In₂Au₈Mg [Immm] by ML-r²SCAN → modulus of elasticity in shear 20 GPa
Sn₂Pd₂S₁₅ [P1] by ML-r2SCAN+rVV10 → m_h* 2.1 m0
zinc germanium nitride [Pna2₁], interstitial hydrogen atom, defect formation energy minimized over growth conditions by ML-r2SCAN with HSE06 band edges (remark: further charges may be stable) → formation energy ΔE_f with the Fermi level at the center of the bandgap 1.2 eV
Li₂Nb₂TeWO₁₂ [P1̄] by ML-r²SCAN (remark: without LO-TO splitting) → highest Γ-point phonon frequency 939 cm^-1
nickel pyrovanadate [P2₁/c], (010) facet by ML-r2SCAN+U → ionization potential 7.9 eV
Sn₇Pd₂Bi₂Er₉SmGe₃O₄₂ [P3̄m1], temperature: 300 by ML-r²SCAN → average LTC at 300 K excluding isotope scattering, from r2SCAN Boltzmann transport calculations 2.2 W/mK
amorphous Zr0.9La0.1O1.42N0.35 on Si by ML-r2SCAN with hybrid band edges (remark: a learned potential made the glass; this method failed a lab check) → electron barrier height 0.9 eV
interface between Ti₃Pt₅ and AlGaAs₂(110) by ML-r²SCAN → areal energy density of the interface 0.8 J/m²
Na₃Ca₂SbO₆ [C2/m] by ML-r²SCAN → bulk modulus B_0 89 GPa
CdSb₂S₂ICl₃ [P1] by ML-r2SCAN+rVV10 → m_h* 1.8 m0
Mg3Ga8As10 [P3m1], Mg migration by the interstitial mechanism, charge: 2, path: the easiest by ML-r2SCAN on a learned potential's paths → E_m 0.7 eV
Co4B2S6O25 [P-1] by ML-r2SCAN+U → ΔH_f -1.6 eV/atom
BaMgO2 [P3121], interstitial S by an ML model of the study of a defect (r2SCAN, against HSE06's band edges) (remark: further charges may be stable) → ΔH_f of the defect at E_F = E_VBM + E_g/2 in its most favorable growth limit 2.9 eV
Lu₂La₂CaBa₂O₉ [P2₁/c] by ML-GW (G₀W₀@r2SCAN) → predicted electronic band gap 5.5 eV
amorphous Si59Sr26Al15 oxide by an ML model of a learned potential → density (d) 3.0 g/cc
AlPdCsF₆ [Pnma] by ML-r²SCAN → ε_s 7
SnAlAgSe₄ [I4̄], at 300 kelvin by ML-r2SCAN+rVV10 → isotopically pure lattice thermal conductivity 2.0 W/mK
Pt(111) on RuSi(110) (caesium chloride structure) by ML-r2SCAN+rVV10 (remark: this method failed a lab check) → work of separation (WoS) 4.2 J/m²
gadolinium fluorosulfide [P4/nmm] by ML-r²SCAN → ε_s 17
interface between YRh₅ and diamond(100) by ML-r2SCAN with HSE06 band edges (remark: this method failed a lab check) → electron barrier height 4.2 eV
Cr₅Ge₅PtSO [P6₃/mcm], (0001) facet by ML-r²SCAN → specific surface energy 0.7 J/m²
Ni₄TiMg₃ [P4/mmm], (102) facet by ML-r2SCAN+rVV10 → specific surface energy 1.8 J/m²
K₄Sb₄Se₂S₃O₃ [P1], (110) facet, from the bulk band edges by ML-HSE06 → ionization potential 4.6 eV
Ir₂Ag₃Ni₆V₃ [P2₁/m] by ML-r²SCAN → predicted electronic band gap 0.0 eV